These calculated values have been blurred a little, so none is exact.

According to approximate r2SCAN (VASP, unrelaxed, k points: 2), the change in electron Schottky barrier height for substitutional B on Ge site 3 of plane 4, with 3 Ge and 1 Si nearest neighbors, in sample 3 of an amorphous Ti₀.₅₀(Si,Ge)0.50 contact to Si₀.₅Ge₀.₅ equals 0.64 eV.
Result for In for Si in plane 2 (site 1, with 1 Ti and 4 Si as neighbours) at a contact of amorphous Ti0.50Si0.50 on Si, sample 3, approximate r2SCAN (VASP, relaxed, spin orbit: False) level, impurity segregation energy from the bulk: -1.31 eV.
The approximate r2SCAN band offset shift (InAs − GaSb) for Al_Ga at the InAs/GaSb(001) interface (1.33×10¹⁴ cm⁻²) is 0.01 eV.
Evaluating the CBM of CaTe relative to MgCO₃ for the CaTe(100)/MgCO₃(101̄4) interface with approximate r2SCAN+rVV10 with HSE06 band edges gives about -1.0 eV.
Evaluating the metastable (-4/-3) charge transition level below the CBM for a complex of a C substitutional on Al and the O self-interstitial (C_Al–Oᵢ) in alpha-Al₂O₃ (R3̄c, no. 167) with approximate HSE06 gives 0.6 eV.
